# Approximate values from a learned model for real and hypothetical materials (not simulated directly)

Q: What does ML-r2SCAN+rVV10 give for glassy B-Mg-O (cation ratio B:Mg = 72:28) (remark: a learned potential made the glass)?
A: The formation energy per atom (E_form) is -2.66 eV atom⁻¹.

Q: What does ML-r2SCAN meta-GGA give for the (110) face of NaZnNbO₄ (#95) (from the bulk band edges)?
A: The valence band maximum below the vacuum level is 6.20 eV.